Approximate values from a learned model for real and hypothetical materials:

(114)-oriented RuPd4Ga2Hf2Ca4 surface [Immm]; ML-r²SCAN+rVV10; γ_surf: 1.29 J m-2
SrCdPd [Pnma], (101) surface; ML-PBEsol; γ_surf: 0.71 J m-2